SnAuLu (P-62m, No. 189) by ML-DFT (r2SCAN) → smallest principal Drude plasma energy ħω_p 1.5 eV
Sc6OsCu5 (Immm) by ML-DFT (r2SCAN) → interband contribution to ε2 at 0.5 eV 79
In₅Y₂CaAs₂N₃ (F-43m, No. 216) by ML-r2SCAN+rVV10 → lightness (L*) 68
AgCsRb₂Cl₄ (Cmcm, No. 63) by ML-r2SCAN+rVV10 shifted to the HSE06 gap → estimated blueshift of the absorption onset from the bandgap 0.10 eV